Y₂AuGa(001) [No. 38]
functional: ML-RPBE
adsorption energy of H by RPBE: -0.42 eV